Estimates, from a fitted model

Columns: ML-estimated characteristic Debye temperature [kelvin]; ML-estimated volume per atom [Å³]; ML-estimated total thermal conductivity [W/(m K)]
H3C5NO2F: 287 10.43 2.22
La3Rh4Pb13: 160 25.4 10.2
Mg3MnN: 515 14.76 10.7
Li0.88Nb3O0.43Cl3.57: 271 19.57 1.40
Ce2S0.3W2.7O12: 317 14.37 1.93
Rb3GeTe3: 135 40.4 0.61
Hf5Ga0.144Al0.016Ca3: 209 27.3 5.5
LaGe3: 288 21.6 18.0
NdBiSSeO: 217 22.8 1.24
Nd2GePd2: 216 21.8 9.7
ScBr3: 165 30.5 1.70
Mn0.03Fe0.97: 466 11.86 56
AlSb1.42Ge0.58: 272 28.4 10.4
La0.95Er0.05InO3: 411 14.06 3.55
V2Co: 443 12.65 16.7
Mo0.98Au0.02: 438 15.56 107